Machine-learning estimates, not calculations

crystal; method; remark; work of separation [J/m²]
DyH2(110) [Fm-3m]/WC(10-11) [P-6m2]; ML-r²SCAN+rVV10; -; 2.78
Pm-3m CuAu3(111) on P63/mmc LiNbO2(0001); ML-r²SCAN+rVV10; this method failed a lab check: work of separation; 1.11
NiGe(101) [Pnma]/AsS2(100) [P21]; ML-r²SCAN+rVV10; this method failed a lab check: work of separation; 1.47
RbHoS2(0001) [R-3m]/ZnSe(111)A [F-43m]; ML-r²SCAN+rVV10; -; 0.28
Os(10-11) [P63/mmc]/Sr2Sn(100) [Pnma]; ML-r²SCAN+rVV10; this method failed a lab check: work of separation; 2.11
Zr(0001) [P63/mmc]/TbMg(100) [Pm-3m]; ML-r²SCAN+rVV10; -; 2.67
Pm-3m YPt3(110) on Pnma Sr3SiO(100); ML-r²SCAN+rVV10; this method failed a lab check: work of separation; 2.7
ScTe(10-10) [P63/mmc]/NiMnSb(111) [F-43m]; ML-r²SCAN+rVV10; -; 1.2
P-6m2 NbN(10-10) on R-3m PdCoO2(01-12); ML-r²SCAN+rVV10; -; 2.62
Fd-3m Bi2Ir2O7(111) on Fm-3m Ag(111); ML-r²SCAN+rVV10; -; 1.43
Pm-3m Fe4N(100) on Pbca ZnAs(100); ML-r²SCAN+rVV10; this method failed a lab check: work of separation; 2.71
LaCd(111) [Pm-3m]/Co2FeAl(100) [Fm-3m]; ML-r²SCAN+rVV10; -; 3.11
Zr3Ge(100) [P42/n]/Cu2ZnSnS4(100) [I-4]; ML-r²SCAN+rVV10; this method failed a lab check: work of separation; 3.21
Pm-3m ErMg(110) on Pnma Ni2Si(100); ML-r²SCAN+rVV10; -; 3.66
LuS(100) [Fm-3m]/Nb4AlC3(0001) [P63/mmc]; ML-r²SCAN+rVV10; -; 2.34
BiFeO3(11-20) [R3c]/Bi2SiO5(110) [Cmc21]; ML-r²SCAN+rVV10; -; 1.22
HgIn(01-12) [R-3m]/Cu(100) [Fm-3m]; ML-r²SCAN+rVV10; -; 1.98
Nb5Si3(110) [I4/mcm]/CdS(110) [F-43m]; ML-r²SCAN+rVV10; this method failed a lab check: work of separation; 2.33
TiN(100) [Fm-3m]/Nb2AlC(0001) [P63/mmc]; ML-r²SCAN+rVV10; -; 3
LuRh2(110) [Fd-3m]/ZrPtGe(100) [Pnma]; ML-r²SCAN+rVV10; -; 4.36
LuRh2(110) [Fd-3m]/PdHg(110) [P4/mmm]; ML-r²SCAN+rVV10; -; 2.71
P21/c As2S3(010) on P213 RuSi(110); ML-r²SCAN+rVV10; -; 1.17
CoPt(100) [P4/mmm]/LiF(100) [Fm-3m]; ML-r²SCAN+rVV10; this method failed a lab check: work of separation; 0.81
PdCu3(100) [Pm-3m]/IrGe(001) [Pnma]; ML-r²SCAN+rVV10; -; 2.93
P-6m2 WC(11-20) on P-421c Pd4S(110); ML-r²SCAN+rVV10; -; 4.17
TaSe3(10-1) [P21/m]/NiAs(10-11) [P63/mmc]; ML-r²SCAN+rVV10; -; 0.8
ZrGe(001) [Pnma]/NbAs(101) [I41md]; ML-r²SCAN+rVV10; -; 2.21
Ag3AsS4(110) [Pmn21]/ZnSiN2(100) [Pna21]; ML-r²SCAN+rVV10; -; 1.11
Pt(111) [Fm-3m]/Bi(0001) [R-3m]; ML-r²SCAN+rVV10; -; 1.61
Au(111) [Fm-3m]/Ti5Si3(10-10) [P63/mcm]; ML-r²SCAN+rVV10; -; 3.72
Ta3B2(100) [P4/mbm]/AgInSe2(101) [I-42d]; ML-r²SCAN+rVV10; this method failed a lab check: work of separation; 2.52
HfTe2(0001) [P-3m1]/Co2FeAl(100) [Fm-3m]; ML-r²SCAN+rVV10; -; 1.52